Estimates for ideal, clean interfaces

compound	method	remark	work of separation [J/m²]
orthorhombic nickel germanide (001) with a rhombohedral bismuth(01-12) overlayer	ML-estimated r²SCAN+rVV10	-	1.25
P63/mmc Nb2GaC(0001) on F-43m CdSe(111)A	ML-estimated r²SCAN+rVV10	this method failed a lab check: work of separation	2.88
rhombohedral arsenic(0001) with a hexagonal LaGa<sub>2</sub>(10-11) overlayer	ML-estimated r²SCAN+rVV10	-	0.85
tetragonal Ca<sub>2</sub>ZnN<sub>2</sub>(001) with a hexagonal niobium nitride (10-10) overlayer	ML-estimated r²SCAN+rVV10	this method failed a lab check: work of separation	0.97
cubic silicon(100) with a tetragonal Ba<sub>4</sub>Sb<sub>2</sub>O(001) overlayer	ML-estimated r²SCAN+rVV10	-	1.24
rhombohedral praseodymium aluminate (10-14) with a cubic cobalt disilicide (110) overlayer	ML-estimated r²SCAN+rVV10	this method failed a lab check: work of separation	1.51
orthorhombic palladium monosilicide (011) with a cubic iron(110) overlayer	ML-estimated r²SCAN+rVV10	-	3.34
vanadium(110) deposited on MnP-structured nickel monosilicide (011)	ML-estimated r²SCAN+rVV10	this method has passed no lab check, and failed one on pairs that react	4.41